BaCo2(PO4)2 in P21/c
functional: ML-r2SCAN+U
hole mass: 21 m_e

FeSeCl in Pmmn
functional: ML-r2SCAN+rVV10
hole mass: 0.4 m_e

SrCrSn2F8 in Pmmm
functional: ML-r2SCAN+U
hole mass: 14 m_e

Rb6In3As5 in Pnma
functional: ML-r2SCAN+rVV10
hole mass: 2.7 m_e

NaCd2YCl8 in P2/m
functional: ML-r2SCAN+rVV10
hole mass: 3.2 m_e

Ba2Fe2OTe2F2 in I4/mmm
functional: ML-DFT-r2SCAN
hole mass: 3.0 m_e

Tl2CuVSe4 in C2221
functional: ML-r2SCAN+rVV10
hole mass: 1.1 m_e

Sr5PaP5 in Pbcm
functional: ML-DFT-r2SCAN
hole mass: 1.5 m_e